Crystal; Theory; Remark; Work of separation W_sep without relaxation [J/m2]
CdNi/amorphous Al2O3 gate stack, with 4.5 O/nm² at the interface; ML-r2SCAN; a learned potential made the glass; 2.27
crystalline MoTiN2/amorphous HfO2 gate stack; ML-r2SCAN; a learned potential made the glass; 1.99
Be3W on amorphous HfSiO4; ML-r2SCAN; a learned potential made the glass; 2.33
Ti3Sn on amorphous HfO2; ML-r2SCAN; a learned potential made the glass; 2.63
V3Nb/amorphous ZrO2 gate stack, with 4.5 O/nm² at the interface; ML-r2SCAN; a learned potential made the glass; 3.59
PtV/amorphous ZrO2 gate stack, with 2 O/nm² at the interface; ML-r2SCAN; a learned potential made the glass; 3.38
Cd3Ir/amorphous SiO2 gate stack; ML-r2SCAN; a learned potential made the glass; 0.21
crystalline Nb3IrN4 on amorphous Al2O3; ML-r2SCAN; a learned potential made the glass; 1.34
Ta3Al/amorphous Al2O3 gate stack; ML-r2SCAN; a learned potential made the glass; 2.21
Bi3Ni/amorphous ZrO2 gate stack; ML-r2SCAN; a learned potential made the glass; 0.14
Al3Ta/amorphous SiO2 gate stack; ML-r2SCAN; a learned potential made the glass; 0.75
Zr3Ti/amorphous HfO2 gate stack; ML-r2SCAN; a learned potential made the glass; 3.86
Zr3Ba/amorphous SiO2 gate stack; ML-r2SCAN; a learned potential made the glass; 2.34
largely disordered HfY on amorphous HfO2; ML-r2SCAN; a learned potential made the glass; 4.27
Ni3Cr/amorphous ZrO2 gate stack; ML-r2SCAN; a learned potential made the glass; 2.18
crystalline Ta3MoN4/amorphous ZrO2 gate stack; ML-r2SCAN; a learned potential made the glass; 1.45
crystalline Mo3Ta/amorphous HfO2 gate stack; ML-r2SCAN; a learned potential made the glass; 2.77
crystalline HfNbN2 on amorphous ZrO2; ML-r2SCAN; a learned potential made the glass; 1.81
Pt3Ni/amorphous Al2O3 gate stack; ML-r2SCAN; a learned potential made the glass; 1.38
largely disordered Lu3Pd/amorphous ZrO2 gate stack, with 4.5 O/nm² at the interface; ML-r2SCAN; a learned potential made the glass; 5.01
crystalline RuMn/amorphous HfO2 gate stack, with 2 O/nm² at the interface; ML-r2SCAN; a learned potential made the glass; 2.11
crystalline Hf3NbN4/amorphous Al2O3 gate stack, with 7 O/nm² at the interface; ML-r2SCAN; a learned potential made the glass; 4.44
crystalline Mo3TiN4/amorphous Al2O3 gate stack; ML-r2SCAN; a learned potential made the glass; 1.44
crystalline Ti3MoC4 on amorphous HfO2; ML-r2SCAN; a learned potential made the glass; 1.43